Surrogate-model predictions

| Crystal | Space group | Case | Method | Result |
|---|---|---|---|---|
| CdTe | - | interstitial N in the +1 charge state, zinc-blende | ML-estimated HSE06 | migration enthalpy 0.93 eV |
| SiC | P63mc | vacancy-mediated As diffusion, 4H, on Si's site, paired with a vacancy of Si, charge +3 | estimated HSE06 | rate-limiting migration barrier 6.66 eV |
| ZrO2 | - | interstitial Se atom in the +4 charge state, monoclinic | estimated r2SCAN | migration barrier 2.65 eV |
| zinc-blende ZnSe | - | Ti(Zn) diffusing via V(Zn) in charge state -1 | surrogate HSE06 | diffusion barrier 1.57 eV |
| ZnTe | F-43m | As(Zn) diffusing via V(Zn), q = +1, zinc-blende | ML-estimated HSE06 | diffusion barrier 2.05 eV |
| Al2O3 | R-3c | vacancy-assisted Li on Al sites (with V_Al), q = -5, corundum | surrogate HSE06 | migration barrier 2.13 eV |